Ba3 N2 O12 Si6 (Cm), interstitial O (O_i), in the growth environment that most promotes this defect
functional: ML-r²SCAN with HSE06 band edges
remark: further charges may be stable
formation energy with the Fermi level at midgap: 2.98 eV

Ba2SrWO6 (R-3), Nb on W's site, in the growth that favours it most
functional: ML-r²SCAN with HSE06 band edges
remark: further charges may be stable
formation energy with the Fermi level at midgap: 0.27 eV

Nb1 O4 Sc1 (Pnc2), F substituting for O (FO), in the growth environment that most promotes this defect
functional: ML-r²SCAN with HSE06 band edges
remark: further charges may be stable
formation energy with the Fermi level at midgap: -0.96 eV

Bi1 Cd2 K3 O6 (C2/m), F substituting for O (FO), in the growth environment that most promotes this defect
functional: ML-r²SCAN with HSE06 band edges
remark: further charges may be stable
formation energy with the Fermi level at midgap: 0.02 eV